Surrogate-model predictions

[ML-estimated r2SCAN+rVV10] tetragonal Ba₂CaWO₆ (101)/δ-ZnCl₂ (110) interface: interface separation energy = 0.5 J/m^2
[ML-estimated r2SCAN+rVV10] Fd-3m ScNi2(111) on C2/m As2Te3(100) (remark: this method failed a lab check: work of separation): interface separation energy = 2.7 J/m^2
[ML-estimated r2SCAN+rVV10] Al(001) on LiF(110) (rock salt structure) (remark: this method failed a lab check: a work of adhesion's change between two substrates): work of interfacial separation per unit area = 0.4 J/m^2
[ML-estimated r2SCAN+rVV10] AgMg (110)/rutile-type TiO₂ (110) interface (remark: this method failed a lab check: a work of adhesion's change between two substrates): work of interfacial separation per unit area = 1.6 J/m^2
[ML-estimated r2SCAN+rVV10] orthorhombic HfSi₂ (001)/orthorhombic CaAg (001) interface: interface separation energy = 1.8 J/m^2
[ML-estimated r2SCAN+rVV10] rock-salt ThSe (100)/cubic CoGa (110) interface: interface separation energy = 2.4 J/m^2
[ML-estimated r2SCAN+rVV10] B20 PdGa (110)/tetragonal BaZrN₂ (001) interface (remark: this method failed a lab check: work of separation): interface separation energy = 1.5 J/m^2
[ML-estimated r2SCAN+rVV10] tetragonal Zr₃Te (110)/hexagonal Hf₂S (0001) interface: interface separation energy = 3.9 J/m^2
[ML-estimated r2SCAN+rVV10] fcc Pd (110)/NiAs-type RhTe (101̄0) interface: interface separation energy = 2.5 J/m^2
[ML-estimated r2SCAN+rVV10] cubic HoTl (111)/δ-NbN (100) interface: interface separation energy = 1.9 J/m^2
[ML-estimated r2SCAN+rVV10] P63/mmc MoTe2(0001) on Fm-3m KBr(110): interface separation energy = 0.2 J/m^2
[ML-estimated r2SCAN+rVV10] orthorhombic FeP₂ (010)/tetragonal Ba₃SiO₅ (110) interface: interface separation energy = 1.3 J/m^2